Estimates, from a fitted model

Each compound, then its ML-estimated thermal conductivity k [W/(m K)]
Ca2.88Fe0.09Mn0.03Al1.8Ga0.2Si3O12 = 6.1
SmTmO3 = 2.2
Cu3NbS2.9Se1.1 = 2.9
BaTa2S6 = 1.5
Mn4Cd6Sn5 = 13
CuCo0.46Sn1.54S4 (#227) = 1.0
Rb6Ba3ZnCdS8 = 0.66
Pr2SnO5 = 2.9
Li0.03Ag0.97Br = 0.67
ZnCrO2 = 6.0
CuCo0.64Sn1.36S4 (Fd-3m) = 1.1
Li3.12P0.95C0.05O4 = 3.5
Nd0.02Yb0.98VO4 = 4.2
ZrSi0.97Ge0.03O4 = 11
Ce0.7Tb0.3O1.9 = 6.6
Y4Si3O12 = 4.8
GaAg3As7 = 1.1
Hf10CrSb5 = 3.7
KBiSO (#129) = 1.2
Ba2MgAs2 = 1.0
Mo2.95Ti0.05Os = 17
Li4Zr2BClF18 = 1.5
Cs4OsBr8 = 0.48
K5GeAs3 = 1.0